Output of a DFT surrogate for real and hypothetical materials.

We ran ML-r2SCAN on Mg$_2$ZnIn in #47 and found that its opaque-surface solar absorptance α$_{sol}$ is 15 %.

When CrPt8Cu2 in C2/m is calculated with ML-r2SCAN, the opaque-surface solar absorptance α$_{sol}$ is 28 %.

We ran ML-r2SCAN+rVV10 on BaLa$_7$As$_6$S$_2$ in #47 and found that its opaque-surface solar absorptance α$_{sol}$ is 70 %.

We ran ML-r2SCAN on Li$_3$Th$_6$Te$_4$Pt$_{11}$ in #198 and found that its opaque-surface solar absorptance α$_{sol}$ is 51 %.

We ran ML-r2SCAN on Ge$_7$Ag in #139 and found that its opaque-surface solar absorptance α$_{sol}$ is 44 %.

When NiSi2As3 in Imm2 is calculated with ML-r2SCAN, the opaque-surface solar absorptance α$_{sol}$ is 57 %.

When HgInP$_2$ in #121 is calculated with ML-r2SCAN, the opaque-surface solar absorptance α$_{sol}$ is 62 %.

We ran ML-r2SCAN+rVV10 on BaPtSb in #194 and found that its opaque-surface solar absorptance α$_{sol}$ is 50 %.

We ran ML-r2SCAN on HfTa$_2$Nb$_8$B$_2$C$_4$ in #71 and found that its opaque-surface solar absorptance α$_{sol}$ is 45 %.

We ran ML-r2SCAN on Ti4Co3Cu in Pmmm and found that its opaque-surface solar absorptance α$_{sol}$ is 47 %.

We ran ML-r2SCAN on Sr3Mg2In9 in Immm and found that its opaque-surface solar absorptance α$_{sol}$ is 35 %.

When V$_4$PdSb$_2$ in #139 is calculated with ML-r2SCAN+rVV10, the opaque-surface solar absorptance α$_{sol}$ is 47 %.